compound & symmetry & theory & predicted band gap [eV] \\
\hline
hexagonal Cs$_3$Mo$_2$I$_9$ & P6$_3$/mmc & ML-HSE06 & 2.66 \\
monoclinic NaTlBa$_2$F$_6$ & C2/c & ML-HSE06 & 5.75 \\
monoclinic La$_6$C$_2$SnS$_3$ & C2/m & ML-HSE06 & 0.00 \\
orthorhombic MgRhSi & Pnma & ML-HSE06 & 0.00 \\
Na2Cr2SnS6 & C2/m & ML-HSE06+D3 & 2.70 \\
Lu2GeO & Cmcm & ML-HSEsol & 0.00 \\
triclinic V$_5$Ge$_3$Pb$_2$Se$_6$O$_9$ & P$\bar{1}$ & ML-HSE06 & 1.44 \\
triclinic Li$_2$Zn$_2$AgPO$_5$ & P$\bar{1}$ & ML-evGW0 & 3.58 \\
AgIn$_4$N$_3$SrY$_8$ & No. 166 & ML-HSE06 & 0.00 \\
orthorhombic B$_3$SbP$_2$ & Imm2 & ML-HSE06 & 1.28 \\
Cs5GeBiTeO6 & P3m1 & ML-HSE06 & 2.53 \\
Cs2TlVBr3Cl3 & I4/mmm & ML-HSE06 & 2.39 \\
La2SeSAt2 & P-3m1 & ML-HSE06 & 2.75 \\
tetragonal K$_3$InI$_6$ & P4$_2$/mcm & ML-DD-RSH-CAM with spin-orbit coupling & 3.68 \\
orthorhombic RbMgZnF$_6$ & Imma & ML-GW (G₀W₀@HSE06) & 3.51 \\
triclinic Co$_{14}$H$_{28}$Li$_4$O$_{20}$ & P$\bar{1}$ & ML-HSE06 & 2.99 \\
orthorhombic CaScSnMo$_2$O$_9$ & Imm2 & ML-HSE06 & 0.99 \\
MnVF2 & R-3m & ML-HSE06 & 2.05 \\
tetragonal Cs$_3$K$_2$SiI$_4$F$_9$ & P4/mbm & ML-HSE06 & 2.92 \\
orthorhombic Li$_2$Hf$_7$PbO$_{17}$ & Pnn2 & ML-HSE06 & 3.62 \\
monoclinic CsSrTaS$_4$ & P2$_1$/m & ML-HSE06 & 3.56 \\
monoclinic Co$_2$P$_4$O$_{13}$ & P2$_1$/c & ML-HSE06 & 2.79 \\
tetragonal K$_2$PtPbSe$_4$ & P4 & ML-HSE06 & 1.53 \\
triclinic Ag$_2$ZnSnTe$_2$Se$_2$ & P1 & ML-HSE06 & 0.90 \\
Y6NiGe2S14 & P3 & ML-HSE06 & 2.80 \\
rhombohedral Na$_2$TeBr$_6$ & R$\bar{3}$ & ML-HSE06 & 3.31 \\
tetragonal Cs$_4$RbH$_5$ & P4$_2$/m & ML-DD-r2SCANH with spin-orbit coupling & 4.69 \\
rhombohedral RbAgSnSb$_2$ & R3m & ML-HSE06 & 0.00 \\
rhombohedral Tl$_8$ZrO$_6$ & R$\bar{3}$ & ML-DD-r2SCANH with spin-orbit coupling & 1.71 \\
orthorhombic K$_3$PtHS$_2$O$_6$Cl$_2$ & Cmc2$_1$ & ML-DD-r2SCANH & 6.28 \\
rhombohedral Mg$_2$Y$_3$Si & R$\bar{3}$m & ML-HSE06 & 0.00 \\
trigonal Ga$_4$Ge$_4$As$_7$P & P$\bar{3}$m1 & ML-DD-r2SCANH with spin-orbit coupling & 0.98 \\